Output of a DFT surrogate (not first-principles results)

Compound; Space group; System; Method; Result
Y₄AuTe₃; R3̄, no. 148; -; ML-r²SCAN+rVV10; formation energy -1.39 eV/atom
Hg₆Sc₇O₁₆; I4̄3d, no. 220; -; ML-DFT (r2SCAN); shear modulus 34.4 GPa
YAgZnGeS₄; I4̄, no. 82; -; ML-r²SCAN+rVV10; shear modulus 14.5 GPa
Ru; P4₁32, no. 213; Co at infinite dilution; ML-DFT (r2SCAN); heat of solution from its element 0.45 eV